Estimates from a network trained on simulations for possibly hypothetical materials (not first-principles results)

[ML-r2SCAN+U, with HSE06's ε∞] Li2CuMn(PO4)2 (Pmc21, orthorhombic): static k value = 8.4